The following values are all machine-learning estimates of the named functional's results, rather than calculations or measurements. Some random noise has been added.

Next is LiYF₄ (112) coated with Ir (001), with 2.1e14 boron atoms per square centimetre at the boundary (remark: not checked against measurements), where estimated r2SCAN meta-GGA puts the relaxed separation energy per unit area at about 0.4 J/m^2.
With exchange and correlation described by estimated r2SCAN meta-GGA, the relaxed work of separation (impurity left on the energetically preferred surface) for Au (001)/Ni₂B (112) with zirconium at a coverage of 1.20 ML between film and substrate (remark: not checked against measurements) is about 4.19 J/m^2.
For an overlayer of TiN (001) on VB (111) with nitrogen at 0.54 monolayer coverage at the buried interface (remark: this method has passed no lab check, and failed one on pairs that react), we find the estimated r²SCAN+rVV10 separation energy per unit area (after relaxation, impurity kept on the side that minimizes the energy) to be 1.0 J/m^2.
For the film-substrate work of separation (including relaxation, with the impurity remaining on the surface where it is more stable) of a film of Ni (001) on CaF₂ (111) with phosphorus at a dose of 5.6e14 cm^-2 at the interface (remark: not checked against measurements), estimated r2SCAN meta-GGA yields 0.0 J/m^2.
We report the estimated r2SCAN meta-GGA relaxed adhesion energy (work per area to split the interface, minimized over which surface keeps the impurity) for the interface between CuPd (110) and bixbyite-type In₂O₃ (110) containing aluminum impurities at 8.3e14 cm⁻² (remark: not checked against measurements) as 3.0 J/m^2.
